Calculated results with some random noise added

Formula; Space group; Case; Functional; Remark; Result
garnet Y3Al5O12; -; +2 state of interstitial Hf; approximate r2SCAN; -; migration barrier (in all three dimensions) 2.43 eV
LiTaO3; R3c; +1 state of O-site N with an adjacent O vacancy, rhombohedral; approximate r2SCAN; -; kinetic barrier to long-range diffusion (within the (0 0 1) plane) 2.12 eV
ZrO2; P21/c; Al migration by the vacancy mechanism, monoclinic, on Zr's site, paired with a vacancy of Zr, charge -5; approximate r2SCAN; The guest and the vacancy have formal charges of one sign, so they may repel, and be kept together only by the definition; activation energy for migration (along [0 0 1]) 1.84 eV
Ge; Fd-3m; C hopping via vacancies, diamond-cubic, on Ge's site, paired with a vacancy of Ge, charge -2; approximate HSE06; -; migration energy (in all three dimensions) 2.85 eV
SiGe; F-43m; interstitial F atoms, q = +1, ordered zinc-blende; approximate r2SCAN; At the lowest form or the saddle a carrier is only weakly bound, and spreads over much of the supercell; migration barrier (in all three dimensions) 1 eV
HfO2; Pca21; migration of interstitial Br, polar orthorhombic, charge +1; approximate r2SCAN; -; long-range migration barrier (along [1 0 0]) 1.46 eV
Si2N2O; Cmc21; Au migration by the interstitial mechanism, orthorhombic, charge -1; approximate HSE06; -; hopping barrier for long-range diffusion (along [0 0 1]) 0.87 eV
Ag; Fm-3m; Pt migration by the vacancy mechanism, fcc, on Ag's site, paired with a vacancy of Ag; approximate r2SCAN; -; rate-limiting migration barrier (in all three dimensions) 1.04 eV
GeO2; -; F_O with a neighbouring V_O carrying total charge +1, rutile; approximate r2SCAN; -; migration barrier (in all three dimensions) 3.4 eV
wurtzite BeO; -; La_int with charge +3; approximate HSE06; -; migration barrier (in all three dimensions) 2.96 eV
GaAs; -; interstitial S atoms in charge state 0, zinc-blende; approximate r2SCAN; -; energy barrier for diffusion (excluding formation) (in all three dimensions) 0.41 eV
3C-SiC; -; B(i)(+1); approximate r2SCAN; The lowest form's or the saddle's largest moves, in the smaller cell and then in HSE06, add up to over 0.8 Å, so HSE06's value is less sure; migration energy (in all three dimensions) 1.49 eV
Ga2O3; C2/m; Sn migration by the interstitial mechanism, β-phase, charge +2; approximate HSE06; -; migration energy (along [0 1 0]) 1.13 eV
Sc2O3; -; Mn atom at an interstitial site [+3], bixbyite, unpaired electrons: 4; approximate r2SCAN; -; migration barrier (in all three dimensions) 1.16 eV
TiN; Fm-3m; mobile interstitial O, rock-salt; approximate r2SCAN; -; migration barrier (in all three dimensions) 1.43 eV
Cu2O; -; Sb_i [+1], cuprite; approximate r2SCAN; "The lowest form's or the saddle's largest moves, in the smaller cell and then in HSE06, add up to over 0.8 Å, so HSE06's value is less sure; In HSE06, in the smaller cell, the end of a hop relaxed to below the form that HSE06's barrier counts from, so that barrier may be too low by about 0.2 eV"; migration enthalpy (in all three dimensions) 0.31 eV
InP; -; diffusing C interstitials in charge state +2, zinc-blende; approximate HSE06; -; rate-limiting migration barrier (in all three dimensions) 1.22 eV
GaP; -; mobile interstitial He carrying total charge 0, zinc-blende; approximate r2SCAN; -; migration energy (in all three dimensions) 0.57 eV
Ru; -; Pt on the Ru site paired with a Ru vacancy, hcp; approximate r2SCAN; -; migration barrier (within the (0 0 1) plane) 2.42 eV
Al2O3; C2/m; +2 state of Ni in interstitial configuration, θ-phase, unpaired electrons: 2; approximate HSE06; -; rate-limiting migration barrier (along [0 1 0]) 0.54 eV
C; -; diffusing Sb interstitials with charge +1, diamond-cubic, unpaired electrons: 2; approximate HSE06; "The final single points moved r2SCAN's barrier by +0.16 eV, so it depends on the k-points, or on which electronic state a run finds; If the spin changes on the way, to 0 unpaired electrons, the barrier in r2SCAN could be as low as 5.20 eV; If the spin changes on the way, to 0 unpaired electrons, the barrier in HSE06 could be as low as 5.27 eV"; migration enthalpy (in all three dimensions) 6.48 eV
MgO; -; interstitial Sn in charge state +4, rock-salt; approximate HSE06; -; energy barrier for diffusion (excluding formation) (in all three dimensions) 3.24 eV
zinc-blende AlAs; -; diffusing Ru interstitials with charge +2; approximate r2SCAN; "At the highest saddle the closed shell isn't the lowest electronic state; If the spin changes on the way, to 2 unpaired electrons, the barrier in r2SCAN in the smaller cell could be as low as 2.23 eV; If the spin changes on the way, to 4 unpaired electrons, the barrier in r2SCAN could be as low as 2.14 eV; If the spin changes on the way, to 4 unpaired electrons, the barrier in HSE06 could be as low as 2.14 eV"; migration barrier (in all three dimensions) 2.25 eV
AlN; P63mc; Mn migration by the interstitial mechanism, wurtzite, charge +2, unpaired electrons: 5; approximate r2SCAN; -; migration barrier (within the (0 0 1) plane) 1.78 eV